Formula & Space group & System & Functional & Remark & Result \\
\hline
amorphous As18Te57S20Se5 & - & - & ML-r²SCAN+rVV10 & a learned potential made the glass & Young's modulus 18.0 GPa \\
BeCdSi2P4 & I-4 & Ga on Be's site, in the growth that favours it most & ML-r²SCAN with HSE06 band edges & further charges may be stable & formation energy with Fermi level in mid gap -0.11 eV \\
InBi/3C-SiC (100) Schottky junction & - & - & ML-r²SCAN with HSE06 band edges & this method failed a lab check & electron barrier 0.52 eV \\
junction between In$_{0.75}$Al$_{0.25}$As$_{0.8125}$P$_{0.1875}$ and GaP$_{0.1875}$Sb$_{0.8125}$, strained to GaAs$_{0.3125}$P$_{0.6875}$ (001) & - & - & ML-HSE06 + spin-orbit coupling & this method failed a lab check & hole barrier from the first layer into the second -0.91 eV \\
TaPtNa & P4/nmm & - & ML-OFR2 & - & estimated band gap 0.00 eV \\
In$_3$FeAlS$_7$ & P6$_3$ & migration of the iron vacancy, ion charge: 2, path: the easiest & ML-r²SCAN on a learned potential's paths & - & migration barrier 0.93 eV \\
cubic GaN (100)/hexagonal CdS (10$\bar{1}$0) heterojunction & - & - & ML-r²SCAN+rVV10 with HSE06 band edges & - & valence offset (film less substrate) -0.32 eV \\
Sc$_5$Ga$_2$Sb & Pc & - & ML-r2SCAN meta-GGA & - & plasma frequency 1.45 eV \\
Cu$_2$CdGeTe$_4$ & I$\bar{4}$2m & antisite germanium on the cadmium sublattice (GeCd) & ML-r²SCAN+rVV10 with HSE06 band edges & further charges may be stable & transition level above valence band (+1/0) 0.26 eV \\
Al(001) on YAlO3(100) (orthorhombic perovskite structure) & - & - & ML-r²SCAN+rVV10 with HSE06 band edges & - & electron barrier 2.65 eV \\
Tm$_2$AlRhO$_6$ & P2$_1$/m & - & ML-r2SCAN meta-GGA & - & formation energy -3.05 eV/atom \\
YGa$_{24}$Al$_7$N$_{32}$ & P1 & - & ML-r²SCANh & - & formation energy -0.89 eV/atom \\